# Values estimated by a neural network

crystal  symmetry  system  functional  remark  result
zinc metaphosphate  C2/c, #15  Nd_Zn  ML-DD-RSH-CAM  further charges may be stable; 4f levels left out  donor level (+1/0) above E_v 7.95 eV
mercury copper sulfide (HgCuS2)  P2_1/c, #14  -  ML-r2SCAN and PBEsol+U  -  static k value 19.8